Machine-learning estimates, not calculations

hexagonal Nd(0001)/fluorite-type NiSi2(111) by estimated r2SCAN+rVV10 -> interfacial work of separation 3.47 J/m2
Cu3Au(111)/orthorhombic perovskite-structured LaInO3(100) interface by estimated r2SCAN+rVV10 (remark: this method failed a lab check: a work of adhesion's change between two substrates) -> interfacial work of separation 1.26 J/m2
cubic Fe3O4(111)/cubic La(111) by estimated r2SCAN+rVV10 -> interfacial work of separation 2.7 J/m2
orthorhombic AlGaN2(100) [wurtzite (11-20)]/cubic ScPdSb(110) by estimated r2SCAN+rVV10 -> interfacial work of separation 1.78 J/m2
cubic AuZn(111)/hexagonal Ti5Si3(0001) by estimated r2SCAN+rVV10 -> interfacial work of separation 3.69 J/m2
cubic ScB12(110)/pyrochlore Bi2Ir2O7(110) by estimated r2SCAN+rVV10 -> interfacial work of separation 3.9 J/m2
Sr(111)/Al-terminated 312 MAX-structured Ti3AlC2(0001) interface by estimated r2SCAN+rVV10 (remark: this method has passed no lab check, and failed one on pairs that react) -> interfacial work of separation 1.6 J/m2
fcc Au(100)/cubic ZrOS(100) by estimated r2SCAN+rVV10 (remark: this method failed a lab check: work of separation) -> interfacial work of separation 1.45 J/m2
AgMg(110)/Co2Si-structured Ni2Si(101) interface by estimated r2SCAN+rVV10 (remark: this method has passed no lab check, and failed one on pairs that react) -> interfacial work of separation 2.58 J/m2
P63/mmc Hf(10-10) on I4/mmm SrO2(001) by estimated r2SCAN+rVV10 (remark: this method failed a lab check: work of separation) -> interfacial work of separation 7.93 J/m2
Td-TaIrTe4(001)/cubic ScPt3(110) by estimated r2SCAN+rVV10 -> interfacial work of separation 1.82 J/m2
tetragonal VNi3(112)/cubic NdB6(111) by estimated r2SCAN+rVV10 -> interfacial work of separation 3.24 J/m2